Estimates, from a fitted model

For each compound: ML-estimated band gap [eV]; ML-estimated enthalpy of formation [eV per atom]
Cr2Rb2Se7, 1.1, -0.76
Sr2MnSb2, 0.78, -0.90
PtSnCdSrSe5, 1.3, -0.86
Bi2SnS4, 0.78, -0.40
WPt2CdO7, 1.6, -1.26
Nb2Tl2.4K0.6CuO12, 2.2, -1.67
P5Cl8, 3.5, -0.67
Li3PO3.76Se0.24, 6.4, -2.61
Cu2ZnSn0.7Si0.3S4, 1.8, -0.61
LiSrB5O9, 6.2, -2.81
TbInTa2O8, 4.5, -3.09
KPrMnSe3, 1.8, -1.59
ScAgCs2Cl6, 4.6, -2.13
V8RbCs3O22, 2.2, -2.42
Ba0.03Sr0.97MnO2, 2.6, -2.55
TlTb2S4Cl, 2.0, -1.76